Estimates for ideal, clean interfaces

We ran ML-r2SCAN+rVV10 on a film of cubic ZrC (100) on cubic GaAs (110) (remark: this method failed a lab check: work of separation) and found that its work of separation per unit area is 1.3 J m-2.
We ran ML-r2SCAN+rVV10 on a film of marcasite-type NiSb2 (101) on hexagonal C (0001) and found that its work of separation per unit area is 0.32 J m-2.
We ran ML-r2SCAN+rVV10 on P-62m Pt2Ge(10-10) on Pm-3m TmIn3(110) and found that its work of separation per unit area is 3.04 J m-2.
We ran ML-r2SCAN+rVV10 on I-42d CuInSe2(110) on Pnma Sr3GeO(100) and found that its work of separation per unit area is 1.27 J m-2.
When a film of monoclinic Ta2Se3 (10-1) on cubic V3Si (100) is calculated with ML-r2SCAN+rVV10, the work of separation per unit area is 1.85 J m-2.
We ran ML-r2SCAN+rVV10 on a film of orthorhombic CsS (010) on cubic KCl (100) and found that its work of separation per unit area is 0.16 J m-2.
We ran ML-r2SCAN+rVV10 on a film of tetragonal CoPt (100) on trigonal PtSe2 (0001) and found that its work of separation per unit area is 1.76 J m-2.
We ran ML-r2SCAN+rVV10 on P4/mbm Mo3B2(100) on Pm-3m TiRu(100) and found that its work of separation per unit area is 5.92 J m-2.
We ran ML-r2SCAN+rVV10 on a film of cubic La (111) on hexagonal Ti5Si3 (0001) and found that its work of separation per unit area is 2.62 J m-2.
We ran ML-r2SCAN+rVV10 on Pm-3n Cr3Si(111) on P63/mmc Zr2InN(0001) and found that its work of separation per unit area is 4.79 J m-2.
We ran ML-r2SCAN+rVV10 on a film of B2 VTc (110) on D03 Fe3Al (110) and found that its work of separation per unit area is 5.82 J m-2.
When a film of hexagonal V2AlC (0001) on orthorhombic LaRh (111) is calculated with ML-r2SCAN+rVV10, the work of separation per unit area is 3.24 J m-2.